Surrogate-model predictions

{"compound": "hexagonal C(0001) with a VB₂(10-12) overlayer", "method": "estimated r2SCAN+rVV10", "work of separation (WoS) [J m-2]": 1.1}
{"compound": "Cr₅B₃(001) with a LaRu₂(100) overlayer", "method": "estimated r2SCAN+rVV10", "work of separation (WoS) [J m-2]": 4.7}
{"compound": "Nb₃Se₄(10-10) with a Hf₃Te₂(001) overlayer", "method": "estimated r2SCAN+rVV10", "work of separation (WoS) [J m-2]": 0.8}
{"compound": "InSb(110) with a TaB(010) overlayer", "method": "estimated r2SCAN+rVV10", "remark": "this method failed a lab check: work of separation", "work of separation (WoS) [J m-2]": 2.9}